Estimates, from a fitted model

ML-estimated elastic constant C12 [GPa]
NiErCCl (P4/nmm): 64
Nd6SO12 (R-3): 97
Na0.9K0.1Al11O17: 132
F2: 3.57
ZrV: 86
Fe0.57Au4.43: 131
Cd0.94Mg0.06Te: 37.5
Cd3BSb3Pb2O10: 45.5
Mn0.25Ti0.75B1.97: 100
MgClF: 37.8
F2Pt: 107
Cu0.79P0.21: 98
P5Si3: 58
Na2La2SeSO2: 44.7
BS0.99O0.01: 42.8
CuSi: 80
Ti2Ge: 102
CuI2: 16.1
V3.84Ga0.16: 124
Dy2Mn3: 24.2
NbVO (Im-3m): 142
Ag0.78Cd0.22: 84
Gd2Ga6Cu: 47.9
CoTe: 62